Surrogate-model predictions

crystal, theory, separation work [J/m^2]
cubic BaSnO₃ (110)/cubic CsPbF₃ (110) interface, ML-r2SCAN+rVV10, 1.15
cubic CsAu (100)/orthorhombic YCuS₂ (100) interface, ML-r2SCAN+rVV10, 0.87